Machine-learning estimates, not calculations

| Compound | Symmetry | Case | Method | Association energy for S_O(+4) + F_i(-1) → S_O–F_i(+3) [eV] |
|---|---|---|---|---|
| β-Ga2O3 | C2/m | extra F atom between lattice sites as a nearest neighbour of S occupying one O site | ML-HSE06 | 2.31 |